Machine-learning estimates, not calculations

ML-estimated HSE06 predicts that Ti on Ga's site next to interstitial Be in wurtzite GaN has a neutral-state association energy of 0.68 eV.

ML-estimated HSE06 gives substitutional W on the Ca site directly beside a single Be interstitial in α-CaF2 a fixed-charge binding energy (q = -3) of 1.6 eV.

ML-predicted HSE06 gives a complex of As in place of one Hf atom and a Cu_i interstitial in polar orthorhombic HfO2 a binding energy of the pair in charge state -2 of 1.68 eV.

ML-estimated HSE06 gives the H_i-Na_i pair in α-quartz SiO2 a binding energy at E_F = the valence band's top of -1.13 eV.

ML-HSE06 gives a complex of lutetium replacing an aluminum atom and sulfur replacing an oxygen atom in θ-Al2O3 (remark: shallow levels aren't counted) a transition level above valence band (+2/+1) of 1.48 eV.

surrogate r2SCAN gives the +5 state of Ta interstitial in Y3Al5O12 (Ia-3d) (garnet) a migration energy of 1.81 eV.

ML-predicted r2SCAN predicts that rhenium hopping via vacancies in InP (F-43m) (zinc-blende, on In's site, paired with a vacancy of In, charge -1) has a migration barrier of 2.19 eV.

ML-estimated r2SCAN gives diffusing Cu interstitials in the 0 charge state in YF3 (orthorhombic) a migration barrier of 0.75 eV.

surrogate HSE06 predicts that Hf atom at an interstitial site [+1] in GaP (zinc-blende) has a kinetic barrier to long-range diffusion of 1.99 eV.

ML-predicted HSE06 gives the Mn_i-Na_i pair in 3C-SiC (F-43m) a fixed-charge binding energy (q = +2) of -0.08 eV.

ML-predicted HSE06 predicts that the N_O-Si_Sn pair in rutile SnO2 has a binding energy (positive if they attract) (between neutral defects) of 0.12 eV.

ML-HSE06 predicts that the Ba_Zr-Fe_Hf pair in HfZrO4 (Pc) (an ordered alloy) has a stabilization energy of the pair in Ba_Zr(0) + Fe_Hf(-1) → Ba_Zr–Fe_Hf(-1) of 0.95 eV.

ML-r2SCAN gives interstitial copper diffusion in Sc2O3 (Ia-3) (bixbyite, charge 0) an energy barrier for diffusion (excluding formation) of 0.9 eV.

ML-estimated HSE06 gives Cu on the La site next to substitutional Ga on the La sublattice in hexagonal La2O3 (remark: shallow levels aren't counted) a ε(-2/-4) above the valence band maximum of 4.51 eV.

ML-estimated HSE06 predicts that Cl at a site normally held by N adjacent to Ga on the Al sublattice in wurtzite AlN (P63mc) has a neutral-state association energy of 0.67 eV.

ML-estimated HSE predicts that the complex formed by vanadium at an interstitial site and nitrogen at a substitutional site in c-elemental silicon has a binding energy (positive if they attract) (N_Si(-1) + vanadium_i(+1) → N_Si–vanadium_i(0)) of 2.27 eV.

surrogate HSE06 predicts that a complex of interstitial Be and the B-on-Ge substitution at nearest-neighbour separation in diamond-cubic Ge (Fd-3m) has a charge-neutral pair binding energy of 0.85 eV.

ML-estimated HSE06 gives the +1 state of Sb(i) in BeO (P63mc) (wurtzite) a migration barrier of 1.39 eV.

ML-predicted r2SCAN predicts that Pd_int with charge +1 in BAs (F-43m) (zinc-blende) has a migration energy of 1.09 eV.

ML-estimated HSE06 predicts that a nearest-neighbor pair of antimony in place of one germanium atom and nickel substituting for germanium in rutile GeO2 has a complex binding energy for total charge +1 of 0.14 eV.

estimated HSE06 predicts that the Cl_O-Ni_i pair in rhombohedral perovskite LaAlO3 has a binding energy (positive if they attract) (Cl_O(+1) + Ni_i(+3) → Cl_O–Ni_i(+4)) of -0.24 eV.

estimated HSE06 gives a nearest-neighbor pair of a H interstitial and La on the Zn site in wurtzite ZnO (P63mc) a binding energy (positive if they attract) (Fermi level at the conduction band's bottom) of -0.22 eV.

ML-predicted HSE06 predicts that interstitial Li paired with a single Ti atom replacing Mg at nearest-neighbour distance in periclase (MgO) has a binding energy (positive if they attract) (Ti_Mg(0) + Li_i(+1) → Ti_Mg–Li_i(+1)) of 0.24 eV.

ML-estimated HSE06 gives Ge on the Si site next to interstitial Cr in β-Si3N4 (remark: shallow levels aren't counted) a E_C − ε(+1/0) of 2.48 eV.

ML-HSE06 predicts that a complex of an Al_B substitution and interstitial Fe in h-BN (P63/mmc) (remark: shallow levels aren't counted) has a thermodynamic charge transition level (+1/0) from the valence band of 2.84 eV.

ML-HSE06 gives a pair made of vanadium at an interstitial site and a silicon dopant on an arsenic site in CuAu-I ordered In0.5Ga0.5As (No. 115) (compositionally ordered alloy) a binding energy (positive if they attract) (Si_As(-1) + vanadium_i(+2) → Si_As–vanadium_i(+1)) of 0.88 eV.

estimated HSE06 gives the Nb_W-O_i pair in bulk 2H-WS2 a binding energy of the -1 complex of 0.21 eV.

surrogate HSE06 gives Ga at a site normally held by S immediately neighbouring a single N atom replacing S in 2H-MoS2 (P63/mmc) an equilibrium binding energy at the conduction band's bottom of 0.06 eV.

ML-estimated HSE06 predicts that an extra, interstitial Sn atom beside S in place of one O atom in alpha-SnO (P4/nmm) has a charge-conserving binding energy for S_O(0) + Sn_i(+2) → S_O–Sn_i(+2) of 0.15 eV.

ML-estimated HSE06 gives Cd occupying one Zn site and Na at a site normally held by Zn side by side in sphalerite (ZnS) a binding energy (positive if they attract) (Cd_Zn(+1) + Na_Zn(-1) → Cd_Zn–Na_Zn(0)) of 0.48 eV.

ML-predicted HSE06 gives a complex of substitutional Sb on the Ga site and the As-on-O substitution at nearest-neighbour separation in InGaZnO4 (P2/m) (an ordered alloy) (remark: shallow levels aren't counted) an energy of the +7/+5 transition above the valence band top of 0.38 eV.

ML-HSE06 gives the 1NN complex of Ge substituting for Ga with interstitial K in monoclinic Ga2O3 a binding energy (positive if they attract) (Ge_Ga(+1) + K_i(+1) + 2 e⁻ → Ge_Ga–K_i(0)) of -0.17 eV.